Estimates, from a fitted model

For each compound: ML-estimated volume per atom [Å³]; ML-estimated Debye characteristic temperature [K]; ML-estimated formation enthalpy [eV/atom]; ML-estimated linear thermal expansion coefficient [10⁻⁶/K]
CaSb, 31.5, 248, -1.03, 16.5
EuGe2 (europium digermanide), 23.3, 237, -0.62, 15.8
Na2BeMn4H8O14, 9.39, 470, -1.63, 17.6
CsNaTiF6, 16.65, 269, -3.43, 21.1
K2CsV5H18O23, 11.46, 314, -1.62, 24.0
Ce2Co2O7 (cerium cobalt oxide), 11.39, 446, -2.63, 8.5
InOsS6Sr2 (Fm-3m), 22.3, 250, -1.21, 12.5
Ge8AlO8N, 15.98, 358, -1.43, 11.1
TePt8 (I4/mmm), 15.73, 194, -0.03, 9.4
V2W2O11 (vanadium tungsten oxide), 13.85, 353, -2.23, 9.7
MnH9C3Br2O4, 11.93, 247, -0.78, 24.8
TiH8C2CsOF5, 11.40, 233, -1.51, 26.8
Gd2SiO5 (gadolinium oxyorthosilicate), 13.29, 408, -3.66, 7.6
Ba2Eu3Co2Cu2O12, 12.77, 344, -2.37, 11.4
EuAuSeF, 19.90, 182, -2.10, 16.7
Ni5Pd6 intermetallic, 13.16, 336, -0.04, 13.7
Ta3SCl6, 22.2, 198, -1.42, 18.8
LiBH12Cl4, 12.65, 246, -0.49, 40.2
Ni0.02Ge0.98HgO3, 13.31, 283, -1.32, 8.7
Ru3Sn intermetallic (Pm-3n), 15.10, 327, 0.03, 9.5
CuH4SO5, 9.28, 383, -1.13, 17.7
Zn0.98Mn0.02In2S4 (zinc manganese indium sulfide), 22.5, 256, -0.79, 11.1
CaP4Br10O6, 26.5, 160, -1.51, 29.8
CoC5N2H5Cl2, 12.40, 277, -0.21, 22.9
K5InSe4 (Pbca), 33.2, 173, -1.26, 27.7
TlSbBr3, 34.1, 119, -0.71, 28.5
Li2FeCuC6O6, 13.91, 370, -0.92, 10.0
Se2Br, 29.6, 141, -0.13, 36.6
B2Pb4SeO10, 14.84, 224, -1.61, 19.8
TlMnH2Cl4O, 20.0, 162, -1.17, 23.8
Ce4Ge2S3O7 (I41/amd), 16.76, 355, -2.89, 9.3
C2S2SeO2 (Pnma), 19.86, 183, -0.33, 26.3